- TiFeLa5 in P4/mmm, No. 123: ML-r²SCAN incompressibility K 34 GPa
- BaSr3Mn4F16 in P1, No. 1: ML-r²SCAN+U incompressibility K 69 GPa
- PtSb2 in C2/m, No. 12: ML-r²SCAN incompressibility K 103 GPa
- Ti2AuSi2 in P4/mbm: ML-r²SCAN incompressibility K 155 GPa
- CrCu4Ag in F-43m, No. 216: ML-r²SCAN incompressibility K 137 GPa
- Sr9Ca4Sn8 in Immm, No. 71: ML-r²SCAN incompressibility K 30 GPa
- Ti5VCo6 in Immm, No. 71: ML-r²SCAN incompressibility K 166 GPa
- Ni5OsPt4 in P-3m1, No. 164: ML-r²SCAN incompressibility K 246 GPa
- Ca3Zr3Ga6Sn4Bi2 in P-3m1, No. 164: ML-r²SCAN incompressibility K 54 GPa
- NbFePd2 in P4/mmm: ML-r²SCAN incompressibility K 195 GPa
- MnGe4SnS8 in R3m, No. 160: ML-r²SCAN incompressibility K 48 GPa
- Zn2C in Fm-3m, No. 225: ML-r²SCAN incompressibility K 132 GPa